| Formula | Method | Remark | per-atom formation energy [eV/atom] |
|---|---|---|---|
| non-crystalline As52S33Si15 | ML-r2SCAN+D3 | a learned potential made the glass | -0.16 |
| non-crystalline As22Sb19Se59 | ML-r2SCAN+D3 | a learned potential made the glass | -0.09 |
| non-crystalline As15Si31Te54 | ML-r2SCAN+D3 | a learned potential made the glass | 0.04 |
| amorphous Sc58La20Ta19Si3 oxide | ML-r2SCAN | a learned potential made the glass | -3.40 |
| non-crystalline Si0.6Mg0.25Ga0.15O1.675 | ML-r2SCAN | a learned potential made the glass | -2.82 |
| amorphous As76Y24 oxynitride with 40% N | ML-r2SCAN | a learned potential made the glass | -1.63 |
| amorphous As48Co38Mg14 oxide | ML-r2SCAN | a learned potential made the glass | -2.13 |
| non-crystalline SiLaAlOxNy (Si:La:Al = 63:20:17, O:N = 65:35) | ML-r2SCAN | a learned potential made the glass | -2.42 |
| non-crystalline Ga6Se77Si17 | ML-r2SCAN+D3 | a learned potential made the glass | -0.25 |
| non-crystalline Al0.68Mg0.21Si0.11O1.45 | ML-r2SCAN | a learned potential made the glass | -3.06 |
| non-crystalline As48Se29Si16Te7 | ML-r2SCAN+D3 | a learned potential made the glass | -0.06 |
| non-crystalline LaSiTaOxNy (La:Si:Ta = 71:23:6, O:N = 86:14) | ML-r2SCAN | a learned potential made the glass | -3.15 |
| non-crystalline Ge18Se82 | ML-r2SCAN+D3 | a learned potential made the glass | -0.07 |
| non-crystalline As20Se63Te17 | ML-r2SCAN+D3 | a learned potential made the glass | 0.04 |
| non-crystalline Si0.5La0.28Al0.14Y0.08O1.75 | ML-r2SCAN | a learned potential made the glass | -3.27 |
| amorphous Si15Ge11Te74 | ML-r2SCAN+D3 | a learned potential made the glass | 0.06 |